* Zr₉V₆Ru₈ (space group P3m1): ML-r2SCAN reflectance at a wavelength of 633 nm 61.0 %
* LaCoV (space group Pmmn): ML-r2SCAN reflectance at a wavelength of 633 nm 58.6 %
* SrIrN (space group P4₂/mmc): ML-r2SCAN reflectance at a wavelength of 633 nm 52.8 %
* PdZn (space group R3̄m): ML-r2SCAN reflectance at a wavelength of 633 nm 63.7 %
* YCd₂In (space group Fm3̄m): ML-r2SCAN reflectance at a wavelength of 633 nm 63.4 %
* Cu₃Si (space group Pmm2): ML-r2SCAN reflectance at a wavelength of 633 nm 65.6 %
* YLa₃As₄ (space group Cmmm): ML-r2SCAN reflectance at a wavelength of 633 nm 33.7 %
* Sr₂SiBRh₅ (space group R3̄m): ML-r2SCAN reflectance at a wavelength of 633 nm 53.0 %
* La₃Ni₃Al (space group Cmcm): ML-r2SCAN reflectance at a wavelength of 633 nm 59.1 %
* W₅In (space group Cmmm): ML-r2SCAN reflectance at a wavelength of 633 nm 56.6 %
* Ta₂Al₃ (space group P4/mmm): ML-r2SCAN reflectance at a wavelength of 633 nm 55.6 %
* Rh₂CuInB (space group P4/mmm): ML-r2SCAN reflectance at a wavelength of 633 nm 47.2 %
* Hf₄Zr₃N (space group Pm): ML-r2SCAN reflectance at a wavelength of 633 nm 54.3 %
* Sr₂TeSc₃ (space group Fmmm): ML-r2SCAN reflectance at a wavelength of 633 nm 49.2 %
* Hf₈Al₅Fe₂Co₉Ge₆ (space group R3̄m): ML-r2SCAN reflectance at a wavelength of 633 nm 49.5 %
* SrNi₄Si₂ (space group P4₂/mnm): ML-r2SCAN reflectance at a wavelength of 633 nm 60.0 %
* Ba₆Zn₆InCoAu₂ (space group P4/mmm): ML-r2SCAN reflectance at a wavelength of 633 nm 56.3 %
* Y₄NiRh₃ (space group Pmm2): ML-r2SCAN reflectance at a wavelength of 633 nm 59.2 %
* CaZnGa2Al2 (space group P-3m1): ML-r2SCAN reflectance at a wavelength of 633 nm 69.8 %
* YLaAuSi3 (space group R-3m): ML-r2SCAN reflectance at a wavelength of 633 nm 51.9 %
* Ag5Pt2 (space group Ibam): ML-r2SCAN reflectance at a wavelength of 633 nm 63.6 %
* NiIrSb (space group F4̄3m): ML-r2SCAN reflectance at a wavelength of 633 nm 56.3 %
* Sr₂Ni₄GeIn₃ (space group P4̄m2): ML-r2SCAN reflectance at a wavelength of 633 nm 63.2 %
* V₂Si₆Ni₃Pd₅ (space group Pmm2): ML-r2SCAN reflectance at a wavelength of 633 nm 51.5 %
* CaP₃Rh₃Au (space group Ima2): ML-r2SCAN reflectance at a wavelength of 633 nm 48.0 %
* Sn₂In₅Zn₅ (space group C2/m): ML-r2SCAN reflectance at a wavelength of 633 nm 84.3 %
* Lu₈Mn₅CoIrRh₅ (space group C2): ML-r2SCAN reflectance at a wavelength of 633 nm 53.5 %
* Nb5VRu6 (space group Immm): ML-r2SCAN reflectance at a wavelength of 633 nm 61.1 %
* NiPd₃Zn (space group C2/m): ML-r2SCAN reflectance at a wavelength of 633 nm 65.3 %
* Y₆Rh₅Pt (space group Cmmm): ML-r2SCAN reflectance at a wavelength of 633 nm 56.2 %
* Sr2Ca2Au (space group C2/m): ML-r2SCAN reflectance at a wavelength of 633 nm 69.3 %
* Hf2NiC (space group Cmcm): ML-r2SCAN reflectance at a wavelength of 633 nm 50.3 %